orthorhombic iron disilicide | ML-r2SCAN (remark: without LO-TO splitting) | top optical phonon 518 cm-1
amorphous As76Sc24 oxynitride with 28% N | ML-r2SCAN (remark: a learned potential made the glass) | formation energy -1.79 eV/atom
Ca2 Ge6 Sr1 in F-43m | ML-r2SCAN | shear modulus 25.3 GPa
73.4ZrO2-26.6Y2O3 glass (mol%) | ML-r2SCAN+rVV10 (remark: a learned potential made the glass) | density 5.38 g/cm³
AgSO4 in Pnma | ML-r2SCAN+U | energy of formation -1.07 eV/atom
film of NbNi3 on ZnO(000-1) | ML-r2SCAN with HSE06 band edges (remark: this method failed a lab check) | electron barrier 0.23 eV
β-hafnium oxide phosphate, at a temperature of 300 K | ML-r2SCAN | isotopically pure lattice thermal conductivity 6.1 W/(m K)
Ba4 In5 O16 Sc3 in P1 | ML-HSE06 | estimated band gap 3.44 eV